Estimates for ideal, clean interfaces

[surrogate r2SCAN+rVV10] I-42m Zr3GeO8(101) on Pbca HfO2(011): W_sep = 3.53 J m-2
[surrogate r2SCAN+rVV10] cubic La(110) grown on monoclinic BaBiO3(10-1) (remark: this method failed a lab check: work of separation): W_sep = 4 J m-2
[surrogate r2SCAN+rVV10] hexagonal NbSi2(10-11) grown on orthorhombic CuTe(001): W_sep = 1.13 J m-2
[surrogate r2SCAN+rVV10] antifluorite Na2O(110) grown on monoclinic La2Si2O7(011): W_sep = 1.45 J m-2
[surrogate r2SCAN+rVV10] Pbca HfO2(010) on P2/c InTaO4(110): W_sep = 1.84 J m-2
[surrogate r2SCAN+rVV10] cubic LaPd3(111) grown on trigonal CaMg2As2(0001) (remark: this method failed a lab check: work of separation): W_sep = 1.36 J m-2
[surrogate r2SCAN+rVV10] hexagonal Cr2AlC(0001) grown on CsCl-type TiRe(110): W_sep = 5.99 J m-2
[surrogate r2SCAN+rVV10] Na(110) on Sr-ended SrZrO3(010) (orthorhombic perovskite structure) (remark: this method failed a lab check: a work of adhesion's change between two substrates): W_sep = 0.51 J m-2
[surrogate r2SCAN+rVV10] tetragonal Mo2N(100) grown on wurtzite-stannite Cu2HgSiSe4(010) (remark: this method failed a lab check: work of separation): W_sep = 1.52 J m-2
[surrogate r2SCAN+rVV10] hexagonal Mg(10-10) grown on tetragonal WO3(001) (remark: this method failed a lab check: work of separation): W_sep = 2.05 J m-2
[surrogate r2SCAN+rVV10] Pm-3m CoGa(111) on Fd-3m LaNi2(110): W_sep = 3.77 J m-2
[surrogate r2SCAN+rVV10] cubic TiN(100) grown on tetragonal Nb21S8(110): W_sep = 2.63 J m-2
[surrogate r2SCAN+rVV10] hexagonal Cd(10-10) grown on rhombohedral Al2O3(01-12) (remark: this method failed a lab check: work of separation): W_sep = 0.62 J m-2
[surrogate r2SCAN+rVV10] hexagonal NbN(10-10) grown on tetragonal TeO2(101) (remark: this method failed a lab check: work of separation): W_sep = 0.66 J m-2
[surrogate r2SCAN+rVV10] CsCl-type TbMg(100) grown on cubic ZrC(100): W_sep = 2.26 J m-2
[surrogate r2SCAN+rVV10] Cmcm TaB(001) on P63/mmc Zr2InN(0001): W_sep = 4.23 J m-2
[surrogate r2SCAN+rVV10] cubic Nb3Pt(110) grown on chalcopyrite AgInTe2(110) (remark: this method failed a lab check: work of separation): W_sep = 2.42 J m-2
[surrogate r2SCAN+rVV10] P4/mmm PdHg(111) on Fm-3m YSe(100): W_sep = 1.92 J m-2
[surrogate r2SCAN+rVV10] MAX-phase Ti2GaN(0001) grown on cubic ZnS(111)A (remark: this method failed a lab check: work of separation): W_sep = 2.72 J m-2
[surrogate r2SCAN+rVV10] orthorhombic SrSnO3(010) grown on cubic TiCoSb(100): W_sep = 2.46 J m-2
[surrogate r2SCAN+rVV10] cubic FeRh(111) grown on cubic RuAl(110): W_sep = 3.86 J m-2
[surrogate r2SCAN+rVV10] P4132 Nb3Al2C(100) on Pm-3n Cr3Si(100): W_sep = 4.52 J m-2
[surrogate r2SCAN+rVV10] cubic KBr(100) grown on triclinic HfZrO4(110) [baddeleyite (110)]: W_sep = 0.58 J m-2
[surrogate r2SCAN+rVV10] tetragonal V3B2(110) grown on hexagonal Ru(0001): W_sep = 5.81 J m-2
[surrogate r2SCAN+rVV10] cubic FeRh(100) grown on orthorhombic Ca2Ge(100) (remark: this method failed a lab check: work of separation): W_sep = 2.33 J m-2
[surrogate r2SCAN+rVV10] monoclinic NbSe3(10-1) grown on TiSi2(021) [Cmcm]: W_sep = 0.68 J m-2
[surrogate r2SCAN+rVV10] trigonal SiTe2(10-10) grown on rhombohedral RbLaO2(0001) (remark: this method failed a lab check: work of separation): W_sep = 0.51 J m-2
[surrogate r2SCAN+rVV10] orthorhombic Mo2C(101) grown on InSe(0001) [P6_3/mmc] (remark: this method failed a lab check: work of separation): W_sep = 1.51 J m-2
[surrogate r2SCAN+rVV10] hcp Er(0001) grown on cubic HoTe(100): W_sep = 1.83 J m-2
[surrogate r2SCAN+rVV10] B-terminated AlB2(0001) (aluminium diboride type) covered by Ga(010) (remark: this method has passed no lab check, and failed one on pairs that react): W_sep = 2.05 J m-2
[surrogate r2SCAN+rVV10] α-Co2Si(001) grown on tetragonal KAlF4(001) (remark: this method failed a lab check: work of separation): W_sep = 0.25 J m-2
[surrogate r2SCAN+rVV10] Re-terminated ReB2(0001) (rhenium diboride type) covered by Cu(001) (remark: this method has passed no lab check, and failed one on pairs that react): W_sep = 4.4 J m-2